Surrogate-model predictions

Calculations on the Y₂SiO₅(001)–Pd(001) interface with ML-estimated r2SCAN+rVV10 (remark: this method failed a lab check: a work of adhesion's change between two substrates) yield a separation work of 1.12 J m⁻².
Calculations on B2 PrMg(110) with a fcc Ag(110) overlayer with ML-estimated r2SCAN+rVV10 yield an ideal work of separation (W_sep) of 1.96 J m⁻².
Calculations on cubic SrF₂(111) with a trigonal CdAs₂O₆(10-10) overlayer with ML-estimated r2SCAN+rVV10 yield an ideal work of separation (W_sep) of 0.64 J m⁻².
With ML-estimated r2SCAN+rVV10, we obtain for P4/nmm AcOBr(001) on Pnma BiCuS2(001) an ideal work of separation (W_sep) of 0.25 J m⁻².
With ML-estimated r2SCAN+rVV10, we obtain for zinc-blende AlSb(110) with a cubic Ar(100) overlayer an ideal work of separation (W_sep) of 0.13 J m⁻².
Calculations on cubic LaCd(111) with a TaN(10-10) [P-6m2] overlayer with ML-estimated r2SCAN+rVV10 yield an ideal work of separation (W_sep) of 2.06 J m⁻².
Calculations on tetragonal Ba₂CaWO₆(110) with a tetragonal TaMoN(001) overlayer with ML-estimated r2SCAN+rVV10 (remark: this method failed a lab check: work of separation) yield an ideal work of separation (W_sep) of 1.98 J m⁻².
Calculations on cubic YNiBi(110) with a cubic NbC(100) overlayer with ML-estimated r2SCAN+rVV10 (remark: this method failed a lab check: work of separation) yield an ideal work of separation (W_sep) of 1.69 J m⁻².
Calculations on the Sr-ended SrSnO₃(010)–Rh(001) interface with ML-estimated r2SCAN+rVV10 (remark: this method failed a lab check: a work of adhesion's change between two substrates) yield a separation work of 1.23 J m⁻².
With ML-estimated r2SCAN+rVV10, we obtain for cubic LaPt₂(110) with a hexagonal HfB₂(10-11) overlayer an ideal work of separation (W_sep) of 3.28 J m⁻².
Calculations on hexagonal Mg(0001) with a hexagonal LaGa₂(0001) overlayer with ML-estimated r2SCAN+rVV10 yield an ideal work of separation (W_sep) of 1.77 J m⁻².
Calculations on P4/mmm TiAl(001) on P63/mcm Zr5Al3C(10-10) with ML-estimated r2SCAN+rVV10 yield an ideal work of separation (W_sep) of 3.96 J m⁻².